Properties predicted by machine learning:

amorphous SiO2/HfO2 with an oxide layer of 50% Sc and 50% Y; ML-r²SCAN (remark: a learned potential made the glass; this method failed a lab check; the HfO2 is largely crystalline); threshold voltage shift: -0.26 V
Mg2 O4 Sn1 (Cmmm, #65); ML-HSE06; estimated energy band gap: 4.5 eV